Compound, Symmetry, System, Functional, Remark, VBM depth below vacuum [eV]
orthorhombic AlErTe3, #36, "(310)-oriented surface, from the bulk band edges", ML-DFT-HSE06, 4f levels left out, 5.69